According to ML-DFT (r2SCAN), Cr2 Mg1 (Fd-3m) has a formation energy from the elements of 0.26 eV/atom. According to ML-r2SCAN+rVV10, TiBCN glass (atomic ratio Ti:B:C:N = 33:8:30:29, 2.743 g/cm3) (remark: a learned potential made the glass) has a Young's modulus E of 284 GPa.